formula	space group	theory	bulk modulus [GPa]
La4Ce6Bi4O9	R3	ML-r²SCAN	74
Mg4Mn6GaCuO20	Amm2	ML-r²SCAN	163
U3O7F	Amm2	ML-r2SCAN+U	165
F3InW2	P6/mmm	ML-r²SCAN	63
CdAgSi2	Cmcm	ML-r²SCAN	79
MnGePd3Rh3	P4/mnc	ML-r²SCAN	196
ZnTc2Sn2F18	Pmn21	ML-r2SCAN+rVV10	34.9
BiMoSO4	Fmm2	ML-r2SCAN+rVV10	101
MgHgSc6Hf8N16	P222	ML-r²SCAN	225
Na3AlCd3Ga2F18	Pm	ML-r2SCAN+rVV10	68
Pb18GeSe6S13	R3	ML-r2SCAN+rVV10	48.8
Mn22Zn7FeCo14Ni28	C2/m	ML-r²SCAN	169
GaRh2Te4	Fd-3m	ML-r²SCAN	77
CoMnN2	R3m	ML-r²SCAN	161
Ta3Ga2N	P4_132	ML-r2SCAN+rVV10	233
Mg2Cr3VTe8	Amm2	ML-r2SCAN+rVV10	51.9